Estimated by a model fitted to DFT

We ran ML-predicted r2SCAN+rVV10 on cubic cadmium sulfide (110) covered by perovskite praseodymium scandate (100) and found that its work of separation is 1.12 J/m².

We ran ML-predicted r2SCAN+rVV10 on cubic sodium bromide (100) covered by NaCl-type holmium arsenide (100) (remark: this method failed a lab check: work of separation) and found that its work of separation is 0.8 J/m².

We ran ML-predicted r2SCAN+rVV10 on R3m ZrCl2(0001) on P42/mnm TiO2(110) and found that its work of separation is 0.32 J/m².

We ran ML-predicted r2SCAN+rVV10 on face-centered cubic nickel (100) covered by L12 VRh₃ (100) and found that its work of separation is 5.16 J/m².

When Sn-terminated calcium stannate (010) with a palladium (001) overlayer is calculated with ML-predicted r2SCAN+rVV10 (remark: this method failed a lab check: a work of adhesion's change between two substrates), the work of separation is 1.96 J/m².

When F-43m YNiBi(100) on Fm-3m KCl(100) is calculated with ML-predicted r2SCAN+rVV10, the work of separation is 0.62 J/m².

When P4/mmm NbIr(101) on P42/mnm MgF2(101) is calculated with ML-predicted r2SCAN+rVV10 (remark: this method failed a lab check: work of separation), the work of separation is 1.66 J/m².

When orthorhombic RbO (011) covered by tetragonal Mo₃B₂ (110) is calculated with ML-predicted r2SCAN+rVV10 (remark: this method failed a lab check: work of separation), the work of separation is 0.73 J/m².

When β-Ba₂TiO₄ (101̄) covered by cubic barium fluoride (110) is calculated with ML-predicted r2SCAN+rVV10, the work of separation is 0.83 J/m².

We ran ML-predicted r2SCAN+rVV10 on fluorite thorium dioxide (110) covered by cubic BaMoO₃ (100) (remark: this method failed a lab check: work of separation) and found that its work of separation is 1.74 J/m².

We ran ML-predicted r2SCAN+rVV10 on R-3m AgScO2(0001) on Fm-3m NaF(100) and found that its work of separation is 0.49 J/m².

When antiperovskite Na₃OCl (100) covered by cubic barium oxide (100) is calculated with ML-predicted r2SCAN+rVV10, the work of separation is 0.68 J/m².

When rhombohedral RbNdO₂ (0001) covered by perovskite lanthanum rhodate (110) is calculated with ML-predicted r2SCAN+rVV10, the work of separation is 1 J/m².

When tetragonal barium trisulfide (001) covered by ferroelectric orthorhombic zirconia (100) is calculated with ML-predicted r2SCAN+rVV10, the work of separation is 0.58 J/m².

We ran ML-predicted r2SCAN+rVV10 on orthorhombic nickel monosilicide (001) covered by B2 VTc (110) and found that its work of separation is 4.19 J/m².

When L12 ScRh₃ (111) covered by B2 HoMg (110) is calculated with ML-predicted r2SCAN+rVV10, the work of separation is 3.38 J/m².

We ran ML-predicted r2SCAN+rVV10 on I4/mcm Ir3Si(101) on Pm-3m LaCd(100) and found that its work of separation is 3.88 J/m².

We ran ML-predicted r2SCAN+rVV10 on P6/mmm LaGa2(0001) on R-3m RbNdO2(0001) (remark: this method failed a lab check: work of separation) and found that its work of separation is 0.72 J/m².

We ran ML-predicted r2SCAN+rVV10 on tetragonal barium molybdate (001) covered by η′-Cu₆Sn₅ (110) (remark: this method failed a lab check: work of separation) and found that its work of separation is 0.55 J/m².

When cubic lanthanum aluminate (110) covered by hexagonal Hf₅Ge₃ (101̄0) is calculated with ML-predicted r2SCAN+rVV10 (remark: this method failed a lab check: work of separation), the work of separation is 2.68 J/m².

We ran ML-predicted r2SCAN+rVV10 on monoclinic indium niobate (010) covered by α-V₃S (101) (remark: this method failed a lab check: work of separation) and found that its work of separation is 2.55 J/m².

When tetragonal dysprosium oxytelluride (103) covered by cubic ScNiSb (110) is calculated with ML-predicted r2SCAN+rVV10, the work of separation is 1.14 J/m².

We ran ML-predicted r2SCAN+rVV10 on tetragonal lead titanate (100) covered by cubic lithium bromide (110) and found that its work of separation is 0.68 J/m².

When cubic calcium fluoride (111) covered by hexagonal holmium (101̄1) is calculated with ML-predicted r2SCAN+rVV10 (remark: this method failed a lab check: work of separation), the work of separation is 0.81 J/m².

We ran ML-predicted r2SCAN+rVV10 on cubic lanthanum antimonide (100) covered by NaCl-type thorium monoselenide (100) and found that its work of separation is 0.73 J/m².

We ran ML-predicted r2SCAN+rVV10 on hexagonal potassium arsenide (0001) covered by fluorite-type dysprosium dihydride (111) (remark: this method failed a lab check: work of separation) and found that its work of separation is 0.43 J/m².

We ran ML-predicted r2SCAN+rVV10 on antifluorite dirhodium phosphide (110) covered by hexagonal LaGa₂ (0001) and found that its work of separation is 2.87 J/m².

When Pm-3m YMg(110) on F-43m GaP(110) is calculated with ML-predicted r2SCAN+rVV10 (remark: this method failed a lab check: work of separation), the work of separation is 2.48 J/m².

We ran ML-predicted r2SCAN+rVV10 on Zr-terminated strontium zirconate (010) with an osmium (0001) overlayer (remark: this method failed a lab check: a work of adhesion's change between two substrates) and found that its work of separation is 1.67 J/m².

We ran ML-predicted r2SCAN+rVV10 on P6/mmm YGa2(0001) on R-3m Ba2NF(0001) (remark: this method failed a lab check: work of separation) and found that its work of separation is 1.19 J/m².

When Fd-3m HfMo2(100) on Fm-3m RbCl(100) is calculated with ML-predicted r2SCAN+rVV10 (remark: this method failed a lab check: work of separation), the work of separation is 0.66 J/m².

We ran ML-predicted r2SCAN+rVV10 on hexagonal Pt₂Ge (101̄0) covered by hexagonal Nb₃Se₄ (101̄0) and found that its work of separation is 1.68 J/m².